Estimated by a model fitted to DFT

## Ti3Al(0001) deposited on Ba2SnO4(001)
ML-predicted r2SCAN+rVV10 results
remark: this method failed a lab check: work of separation
W_sep: 1.25 J/m2

## Fd-3m YNi2(100) on Fm-3m Pb(100)
ML-predicted r2SCAN+rVV10 results
W_sep: 2.13 J/m2

## NiSi2(111) deposited on Ag2ZnSiS4(010)
ML-predicted r2SCAN+rVV10 results
remark: this method failed a lab check: work of separation
W_sep: 1.04 J/m2

## CoSi2(110) deposited on GeSe(001)
ML-predicted r2SCAN+rVV10 results
remark: this method failed a lab check: work of separation
W_sep: 1.06 J/m2